Wherever a method is named below, the value is a machine-learned estimate of what it would give, not a calculation or measurement. Some random noise has been added.

Checked the ML-estimated r²SCAN+rVV10 impurity-modified work of separation for CuPd(110) deposited over S at a coverage of 0.71 ML on yttrium orthovanadate (100) (remark: this method failed a lab check: a work of adhesion's change between two substrates) and got 0.52 J m-2.
For tin(100)/palladium silicide (11-21) with 3.8 atoms of F per square nanometre between film and substrate (remark: not checked against measurements), the relaxed work of separation (cost per unit area of detaching the film, with the impurity on the more favourable face) at the ML-estimated r2SCAN meta-GGA level of theory is 0.59 J m-2.
With ML-estimated r2SCAN meta-GGA, the relaxed separation work (lower of the values for leaving the impurity on the film or on the substrate) for an interface holding 1/2 ML of C between silver(111) and zirconium nitride (001) (remark: not checked against measurements) is 1.01 J m-2.
Property: work of separation (relaxed, with the impurity staying on whichever surface gives the lower energy); system: titanium nitride (001)/nickel disilicide (110) with F at an areal density of 2.4 nm^-2 between film and substrate (remark: this method has passed no lab check, and failed one on pairs that react); ML-estimated r²SCAN+rVV10 value: 0.7 J m-2.
For an overlayer of antimony(0001) on B-ended scandium diboride (11-21) with 2.33 ML of Cl at the buried interface (remark: not checked against measurements), we find the ML-estimated r2SCAN meta-GGA impurity-modified work of separation to be 0.8 J m-2.
What does ML-estimated r²SCAN+rVV10 give for the work of separation after relaxation of the palladium(111)/beryllium oxide (10-10) interface after the addition of a sheet density of 1.1e15 H atoms per cm² (remark: this method failed a lab check: a work of adhesion's change between two substrates)? 0.6 J m-2.
The ML-estimated r2SCAN meta-GGA prediction for the work of separation after relaxation of tin(100) bonded to hafnium germanate (001) with an amount of Cl equivalent to 1 ML in between (remark: not checked against measurements) is 0.1 J m-2.
The ML-estimated r²SCAN+rVV10 data give the work of separation for the antimony(0001)/baddeleyite-type hafnium oxide (-111) stack with a sheet density of 9.2e14 B atoms per cm² between the layers (remark: this method failed a lab check: a work of adhesion's change between two substrates) as 0.4 J m-2.
ML-estimated r2SCAN meta-GGA work of separation (relaxed separated slabs minus the joined interface, per unit area, with the impurity on its preferred side) for chromium(110) in contact with Sn-ended zirconium tin carbide (0001) across an interface containing 11.2 B atoms per square nanometre (remark: not checked against measurements): 1.8 J m-2.
The predicted relaxed work of separation (cost per unit area of detaching the film, with the impurity on the more favourable face) for copper(111)/Ti-ended Ti2SC(0001) with 1.3e15 Cl atoms per square centimetre between film and substrate (remark: not checked against measurements), using ML-estimated r2SCAN meta-GGA, is 0.3 J m-2.
Estimated relaxed interfacial work of separation for tungsten(110) on yttrium orthoaluminate (010) with P at 1/3 monolayer coverage where the two meet (remark: not checked against measurements) (ML-estimated r2SCAN meta-GGA): about 1.09 J m-2.
We consider the antimony(0001)/Zr-ended zirconium diboride (0001) interface after the addition of F at 11.5 atoms per nm² (remark: not checked against measurements), for which the ML-estimated r2SCAN meta-GGA work of separation after relaxation is 0.17 J m-2.
Property: work of adhesion (energy per area to part the interface into relaxed surfaces, leaving the impurity where the energy is lower); system: baddeleyite-type hafnium oxide (111) coated with cobalt(0001), with a sheet density of 1.4e15 F atoms per cm² at the boundary (remark: this method failed a lab check: a work of adhesion's change between two substrates); ML-estimated r²SCAN+rVV10 value: 0.7 J m-2.
The ML-estimated r2SCAN meta-GGA data give the relaxed work of separation (cost per unit area of detaching the film, with the impurity on the more favourable face) for a layer of tin(100) on a substrate of β-gallia-type alumina(100) with an amount of O equivalent to 1/3 ML sandwiched between them (remark: not checked against measurements) as about 0.3 J m-2.
